Estimated by a model fitted to DFT

Compound & Theory & Remark & Work per unit area to separate the interface into two free surfaces [J m⁻²] \\
\hline
P6222 NbSi2(10-10) on Im-3m Fe(110) & ML-estimated r2SCAN+rVV10 & - & 4 \\
tetragonal Pd₄Se(110) with a hexagonal Cr₂AlC(0001) overlayer & ML-estimated r2SCAN+rVV10 & - & 5.4 \\
P63/mmc Nd(0001) on Fm-3m PrN(100) & ML-estimated r2SCAN+rVV10 & this method failed a lab check: work of separation & 1.5 \\
hexagonal Mg(0001) with a rhombohedral Ni₃C(112̄3) overlayer & ML-estimated r2SCAN+rVV10 & - & 2.9 \\
rhombohedral CaCN₂(112̄0) with a cubic NdSe(100) overlayer & ML-estimated r2SCAN+rVV10 & this method failed a lab check: work of separation & 0.8 \\
cubic LiBr(100) with a tetragonal Hf₂Ge(112) overlayer & ML-estimated r2SCAN+rVV10 & this method failed a lab check: work of separation & 0.6 \\
I4/mcm RbN3(112) on Fm-3m CrN(100) & ML-estimated r2SCAN+rVV10 & - & 0.8 \\
hexagonal V₂AlC(0001) with a cubic ZrRh₃(111) overlayer & ML-estimated r2SCAN+rVV10 & - & 5.8 \\
tetragonal CuGaSe₂(110) with an orthorhombic GeSe(001) overlayer & ML-estimated r2SCAN+rVV10 & - & 0.4 \\
trigonal Ag₂BaS₂(0001) with a cubic TiRu(111) overlayer & ML-estimated r2SCAN+rVV10 & this method failed a lab check: work of separation & 2.7 \\
fcc Al(100) with a cubic ScPt(111) overlayer & ML-estimated r2SCAN+rVV10 & - & 3.1 \\
triclinic HfZrO₄(001) [baddeleyite (001)] with a spinel ZnAl₂S₄(100) overlayer & ML-estimated r2SCAN+rVV10 & - & 1.5 \\